Estimates, from a fitted model

Columns: ML-estimated band-gap energy [eV]; ML-estimated average volume per atom [Å³/atom]; ML-estimated shear modulus [GPa]; ML-estimated thermal conductivity [W/(m K)]
La3Zn3BAs4O7 1.6 16.90 40.3 2.0
H₃In₀.₉₉Ce₀.₀₁V₂O₈ (P2₁/m) 3.0 11.36 24.9 2.3
Gd4Ce(SeO)4 1.4 20.2 39.6 2.0
Ti₀.₉₈Ta₀.₀₂O₂ (P4₂/mnm) 3.1 10.44 112 6.5
Ga₀.₁₈Cr₁.₈₂O₃ 3.3 9.68 111 9
Si₀.₉₈Ge₀.₀₂C 2.8 10.39 190 190
BiSeBr0.81I0.19 (Pnma) 1.4 29.7 11.2 0.63
S10.9Se0.1Co2 1.7 21.4 15.4 3.5
Al₀.₉₅B₁₂Ru₀.₀₅ 1.7 7.56 175 38
BaSe₃Br 1.9 30.7 11.2 0.59
RbAg3SnO4 (I41/a) 1.8 17.21 16.0 1.0
EuSF 2.1 17.61 42.0 2.6
RbFe1.4Ni0.6Te3 0.14 29.2 10.7 1.4
KTe₄SbHg (Ama2) 1.1 35.9 7.7 0.48
CeCsSe₄ 1.6 32.1 13.3 0.8
YFeGe₂Te₇ 0.39 28.9 16.6 0.79
Cu₂Nd₂O₅S₂Sr₃ 2.9 16.89 46.7 1.9
RbZn₂BBr₂S₃ 4.7 27.4 10.1 1.1
Rb0.96Cs0.04AuO2 2.1 21.3 12.8 2.2
Cu6PbWSe8 1.1 22.4 17.7 1.3
FeSi₄ 0.44 13.75 102 11
Cs₂Nb₀.₉₅Ta₀.₀₅AgSe₄ 2.1 34.9 7.2 0.58
Ag₃TeBr 0.79 24.2 11.4 0.27
Zn₀.₁Li₀.₉F 10.4 8.59 44.2 4.6
TaCu₃O₄ 1.9 12.34 26.6 1.9
Rb₂Ga₂Te₅ 1.3 36.2 9.6 0.72
PbZr0.5Ru0.5O3 1.0 13.26 55 2.0
Cu0.9Tl0.1In0.96S2 1.5 21.4 24.9 2.8
CsSnCl₂.₈Br₀.₂ 2.6 34.3 9.7 0.56
Cu6PS5I 2.1 18.26 26.6 0.9
CoGa₀.₀₆Al₁.₉₄Cr₃S₈ 0.9 17.38 41.7 2.1
Na₂Ba₅W₃O₁₅ 3.7 14.49 51 2.0